Estimates for ideal, clean interfaces

Formula	Method	Remark	Work of separation [J/m²]
P4/mbm Hf3Si2(110) on I4/mcm CuAl2(211)	ML-predicted r2SCAN+rVV10	-	3.7
LaPb₃(110) (Pm3̄m)/LaPt₂(110) (Fd3̄m)	ML-predicted r2SCAN+rVV10	-	1.9
NiB(010) (Cmcm)/Ni₂In₃(011̄1) (P3̄m1)	ML-predicted r2SCAN+rVV10	-	2.1
MgB₂(101̄1) (P6/mmm)/InTe(100) (Fm3̄m)	ML-predicted r2SCAN+rVV10	-	1.2
Zn₂SnO₄(101) (Imma) [spinel (111)]/SnS₂(0001) (P3̄m1)	ML-predicted r2SCAN+rVV10	-	0.5
C2/m Ni3Sn4(100) on Fm-3m SrF2(111)	ML-predicted r2SCAN+rVV10	this method failed a lab check: work of separation	0.6
P-6m2 LiPd(0001) on R-3m B(11-20)	ML-predicted r2SCAN+rVV10	this method failed a lab check: work of separation	2.8
As₂Se₃(010) (P2₁/c)/KErS₂(101̄4) (R3̄m)	ML-predicted r2SCAN+rVV10	-	0.4
TmAu(110) (Pm3̄m)/AcH₂(110) (Fm3̄m)	ML-predicted r2SCAN+rVV10	-	1.6
Ta(110) (Im3̄m)/As₂Te₃(201) (C2/m)	ML-predicted r2SCAN+rVV10	this method failed a lab check: work of separation	3
Cu₃Al(100) (Pmmn)/In₂Ge₂O₇(010) (C2/m)	ML-predicted r2SCAN+rVV10	this method failed a lab check: work of separation	2.1
HfB₁₂(110) (Fm3̄m)/TaRuSb(110) (F4̄3m)	ML-predicted r2SCAN+rVV10	this method failed a lab check: work of separation	3.7